Machine-learning estimates for materials that may not exist (not first-principles results):

formula	symmetry	system	theory	E_form [eV]
hexagonal intermetallic Zr4Al3	P6/mmm, no. 191	neutral Al-site vacancy (V_Al), in the aluminum-rich limit	ML-DFT-r2SCAN	3.05
tetragonal intermetallic YZrGa6	P4/mmm, no. 123	neutral Ga-site vacancy (V_Ga), in the gallium-rich limit	ML-DFT-r2SCAN	0.50
Zr5PLa4	R-3m	neutral Zr vacancy, Zr-rich	ML-DFT-r2SCAN	1.50
Ta3Nb3Ir22	R3	neutral Nb vacancy, Nb-rich	ML-DFT-r2SCAN	4.46
tetragonal Ba8 Bi4 F2 O1	I4/mmm, no. 139	neutral Bi-site vacancy (V_Bi), in the bismuth-rich limit	ML-r²SCAN+rVV10	3.55
tetragonal cadmium manganese indium sulfide (CdMnIn4S8)	P-4, no. 81	neutral S-site vacancy (V_S), in the sulfur-rich limit	ML-r²SCAN+rVV10	2.24
orthorhombic Co1 Cr1 P2 Ti1 Zr1	Pnma, no. 62	neutral P-site vacancy (V_P), in the phosphorus-rich limit	ML-DFT-r2SCAN	4.26
orthorhombic radium indium phosphide (Ra3In2P4)	Pnnm, no. 58	neutral P-site vacancy (V_P), in the phosphorus-rich limit	ML-r²SCAN+rVV10	1.96
orthorhombic protactinium silver phosphide (PaAgP)	Pnma, no. 62	neutral P-site vacancy (V_P), in the phosphorus-rich limit	ML-DFT-r2SCAN	3.59
trigonal scandium hafnium carbide (ScHfC2)	P-3m1, no. 164	neutral C-site vacancy (V_C), in the carbon-rich limit	ML-DFT-r2SCAN	-0.11
orthorhombic H2 I3 O9 Rb1	Pnnm, no. 58	neutral O-site vacancy (V_O), in the oxygen-rich limit	ML-DFT-r2SCAN	1.32
monoclinic O5 Se1 Zr1	P2_1/c, no. 14	neutral O-site vacancy (V_O), in the oxygen-rich limit	ML-DFT-r2SCAN	1.22
tetragonal intermetallic NbZnNi2	P4/mmm, no. 123	neutral Zn-site vacancy (V_Zn), in the zinc-rich limit	ML-DFT-r2SCAN	1.97
Tl5SrTiVS8	P21212	neutral V vacancy, V-rich	ML-r²SCAN+rVV10	6.02
Cr2AlVO6	P21/c	neutral O vacancy, O-rich	ML-DFT-r2SCAN	5.63
tetragonal intermetallic Tb2Au2Al	P4/mbm, no. 127	neutral Tb-site vacancy (V_Tb), in the terbium-rich limit	ML-DFT-r2SCAN	3.06
cubic Ge1 O8 Pb6	F-43m, no. 216	neutral O-site vacancy (V_O), in the oxygen-rich limit	ML-DFT-r2SCAN	3.06
tetragonal intermetallic FeNiPt6	P4/mmm, no. 123	neutral Fe-site vacancy (V_Fe), in the iron-rich limit	ML-DFT-r2SCAN	1.51
orthorhombic bismuth yttrium oxide (BiYO3)	Ibca, no. 73	neutral Y-site vacancy (V_Y), in the yttrium-rich limit	ML-DFT-r2SCAN	11.49
hexagonal silver zinc indium selenide (AgZn2InSe4)	P6_3mc, no. 186	neutral Zn-site vacancy (V_Zn), in the zinc-rich limit	ML-r²SCAN+rVV10	2.47
trigonal gallium aluminum oxide (GaAlO3)	P3_121, no. 152	neutral O-site vacancy (V_O), in the oxygen-rich limit	ML-DFT-HSE06	5.14
tetragonal iron copper germanide (Fe7Cu14Ge3)	P4_1, no. 76	neutral Ge-site vacancy (V_Ge), in the germanium-rich limit	ML-DFT-r2SCAN	1.24
monoclinic calcium mercury cadmium telluride (CaHg2Cd2Te5)	C2, no. 5	neutral Te-site vacancy (V_Te), in the tellurium-rich limit	ML-DFT-r2SCAN	1.69
Sc4Fe7Ge6	Im-3m	neutral Ge vacancy, Ge-rich	ML-DFT-r2SCAN	2.56
cubic intermetallic ScAl3	Pm-3m, no. 221	neutral Al-site vacancy (V_Al), in the aluminum-rich limit	ML-DFT-r2SCAN	1.62
monoclinic La1 Na1 S4 Si1	P2_1, no. 4	neutral S-site vacancy (V_S), in the sulfur-rich limit	ML-DFT-r2SCAN	2.72
cubic yttrium palladium silicide (YPdSi)	P2_13, no. 198	neutral Pd-site vacancy (V_Pd), in the palladium-rich limit	ML-DFT-r2SCAN	2.48
rhombohedral O6 Sb1 Y1 Zn2	R3, no. 146	neutral O-site vacancy (V_O), in the oxygen-rich limit	ML-r²SCAN+U	4.02
orthorhombic gadolinium yttrium oxide (GdYO3)	Pnma, no. 62	neutral O-site vacancy (V_O), in the oxygen-rich limit	ML-DFT-r2SCAN	6.79
BaMn4S8	R-3m	neutral S vacancy, S-rich	ML-r²SCAN+rVV10	1.08
In3SiAgSb2Te	C2/c	neutral Sb vacancy, Sb-rich	ML-r²SCAN+rVV10	2.08
tetragonal H4 O32 P9 Sb3	P-4m2, no. 115	neutral H-site vacancy (V_H), in the hydrogen-rich limit	ML-DFT-r2SCAN	3.68